Output of a DFT surrogate for real and hypothetical materials:

| crystal | symmetry | system | theory | formation enthalpy [eV] |
|---|---|---|---|---|
| Mg2AlSbO6 | R3, no. 146 | neutral V_Sb center, antimony-rich environment | ML-r²SCAN+rVV10 | 11.98 |